Estimates for ideal, clean interfaces

{"formula": "P42/mnm FeGa3(111) on P63mc CdSe(0001)B", "xc": "ML-estimated r²SCAN+rVV10", "work of separation [J/m²]": 1.39}
{"formula": "BaGeO3(001) [P212121]/WSe2(0001) [P63/mmc]", "xc": "ML-estimated r²SCAN+rVV10", "work of separation [J/m²]": 0.35}
{"formula": "CoB(210) [Pnma]/ZrAl3(001) [I4/mmm]", "xc": "ML-estimated r²SCAN+rVV10", "work of separation [J/m²]": 3.91}
{"formula": "Ni2Ge(100) [Pnma]/HfGe2(010) [Cmcm]", "xc": "ML-estimated r²SCAN+rVV10", "work of separation [J/m²]": 3.25}
{"formula": "Li2ZrF6(10-10) [P-31m]/BN(0001) [P63/mmc]", "xc": "ML-estimated r²SCAN+rVV10", "work of separation [J/m²]": 0.25}
{"formula": "Pt2Ge3(201) [Pnma]/Mo(110) [Im-3m]", "xc": "ML-estimated r²SCAN+rVV10", "work of separation [J/m²]": 3.86}
{"formula": "Hf3Ge(110) [P42/n]/LuS(100) [Fm-3m]", "xc": "ML-estimated r²SCAN+rVV10", "work of separation [J/m²]": 2.74}
{"formula": "VN(100) [Fm-3m]/PrH2(110) [Fm-3m]", "xc": "ML-estimated r²SCAN+rVV10", "work of separation [J/m²]": 1.58}
{"formula": "NiSb2(101) [Pnnm]/LiH(100) [Fm-3m]", "xc": "ML-estimated r²SCAN+rVV10", "remark": "this method failed a lab check: work of separation", "work of separation [J/m²]": 0.43}
{"formula": "P-3m1 CaI2(0001) on P42/mnm FeGa3(111)", "xc": "ML-estimated r²SCAN+rVV10", "work of separation [J/m²]": 0.29}
{"formula": "Fd-3m Si(110) on Pnma SrH2(100)", "xc": "ML-estimated r²SCAN+rVV10", "work of separation [J/m²]": 1.71}
{"formula": "Ti4O5(100) [I4/m]/ScTe(10-10) [P63/mmc]", "xc": "ML-estimated r²SCAN+rVV10", "work of separation [J/m²]": 1.1}
{"formula": "TaSb2(10-1) [C2/m]/Sc2O2S(0001) [P63/mmc]", "xc": "ML-estimated r²SCAN+rVV10", "remark": "this method failed a lab check: work of separation", "work of separation [J/m²]": 0.25}
{"formula": "TiSi2(021) [Cmcm]/YGe3(001) [Cmcm]", "xc": "ML-estimated r²SCAN+rVV10", "work of separation [J/m²]": 1.88}
{"formula": "Pr2O2Te(101) [I4/mmm]/BaTiO3(110) [P4mm]", "xc": "ML-estimated r²SCAN+rVV10", "work of separation [J/m²]": 0.83}
{"formula": "Zr3Ge(100) [P42/n]/Sr3Ti2O7(001) [I4/mmm]", "xc": "ML-estimated r²SCAN+rVV10", "remark": "this method failed a lab check: work of separation", "work of separation [J/m²]": 2.1}
{"formula": "Li3Sb(110) [Fm-3m]/In4Te3(010) [Pnnm]", "xc": "ML-estimated r²SCAN+rVV10", "work of separation [J/m²]": 0.56}
{"formula": "Bi2Ir2O7(110) [Fd-3m]/SrZrN2(10-14) [R-3m]", "xc": "ML-estimated r²SCAN+rVV10", "remark": "this method failed a lab check: work of separation", "work of separation [J/m²]": 2.56}
{"formula": "YCrO3(001) [Pnma]/Si(110) [Fd-3m]", "xc": "ML-estimated r²SCAN+rVV10", "work of separation [J/m²]": 2.17}
{"formula": "P63/mmc K3P(0001) on Cmc21 Zn2PN3(100)", "xc": "ML-estimated r²SCAN+rVV10", "work of separation [J/m²]": 0.56}
{"formula": "Si2N2O(110) [Cmc21]/MoSe2(0001) [P63/mmc]", "xc": "ML-estimated r²SCAN+rVV10", "work of separation [J/m²]": 0.34}
{"formula": "ScPd3(100) [Pm-3m]/CuInO2(11-20) [R-3m]", "xc": "ML-estimated r²SCAN+rVV10", "remark": "this method failed a lab check: work of separation", "work of separation [J/m²]": 2.69}
{"formula": "P63mc ZnO(10-10) on I4/mmm Ca4As2O(001)", "xc": "ML-estimated r²SCAN+rVV10", "work of separation [J/m²]": 1.33}
{"formula": "Co(111) [Fm-3m]/Ni3B(001) [Pnma]", "xc": "ML-estimated r²SCAN+rVV10", "work of separation [J/m²]": 4.54}
{"formula": "P63/mcm Hf5Si3(10-10) on Cmc21 Bi2SiO5(110)", "xc": "ML-estimated r²SCAN+rVV10", "remark": "this method failed a lab check: work of separation", "work of separation [J/m²]": 3.42}
{"formula": "ScB12(111) [Fm-3m]/ThIr5(11-21) [P6/mmm]", "xc": "ML-estimated r²SCAN+rVV10", "work of separation [J/m²]": 5.07}
{"formula": "Fm-3m Ag(100) on C2/m TiO(001)", "xc": "ML-estimated r²SCAN+rVV10", "work of separation [J/m²]": 1.71}
{"formula": "W(110) [Im-3m]/LuRh2(100) [Fd-3m]", "xc": "ML-estimated r²SCAN+rVV10", "work of separation [J/m²]": 4.72}
{"formula": "AlF3(0001) [R-3c]/Se(10-10) [P3121]", "xc": "ML-estimated r²SCAN+rVV10", "work of separation [J/m²]": 0.2}
{"formula": "AgCd2GaS4(100) [Pmn21]/SrS(100) [Fm-3m]", "xc": "ML-estimated r²SCAN+rVV10", "work of separation [J/m²]": 0.5}
{"formula": "Fddd TiGe2(111) on I4/mmm WSi2(110)", "xc": "ML-estimated r²SCAN+rVV10", "work of separation [J/m²]": 2.46}
{"formula": "Im-3m Mo(110) on R-3m Bi(0001)", "xc": "ML-estimated r²SCAN+rVV10", "work of separation [J/m²]": 1.49}